Estimated by a model fitted to DFT

| compound | theory | remark | ideal work of separation [J/m²] |
|---|---|---|---|
| D03 Fe3Si(110)/cubic SrTl(111) interface | ML-r2SCAN+rVV10 | - | 1.7 |
| tetragonal SrTiN2(001)/orthorhombic InPO4(011) interface | ML-r2SCAN+rVV10 | - | 1.4 |
| C40 TaGe2(0001)/rhombohedral ZnGeO3(0001) interface | ML-r2SCAN+rVV10 | this method failed a lab check: work of separation | 1.4 |
| cubic ScAs(100)/monoclinic CoGe(110) interface | ML-r2SCAN+rVV10 | - | 2 |
| tetragonal Nb3Si2(111)/tetragonal Sn(100) interface | ML-r2SCAN+rVV10 | - | 2.6 |
| tetragonal PdHg(110)/trirutile MgTa2O6(101) interface | ML-r2SCAN+rVV10 | this method failed a lab check: work of separation | 0.6 |
| P-3m1 Sc2C(0001) on P213 PdGa(111) | ML-r2SCAN+rVV10 | - | 3.4 |
| Fm-3m Ni(111) on Pm-3m ZrIr3(100) | ML-r2SCAN+rVV10 | - | 4.8 |
| Fe(110)/rutile-structured IrO2(101) interface | ML-r2SCAN+rVV10 | this method has passed no lab check, and failed one on pairs that react | 4.1 |
| Tl(0001)/Ca-terminated orthorhombic perovskite-structured CaTiO3(010) interface | ML-r2SCAN+rVV10 | this method failed a lab check: a work of adhesion's change between two substrates | 0.5 |
| cubic TiRu(100)/hexagonal Mg(0001) interface | ML-r2SCAN+rVV10 | - | 3.3 |
| α-SnWO4(010)/orthorhombic TaVO5(100) interface | ML-r2SCAN+rVV10 | - | 0.3 |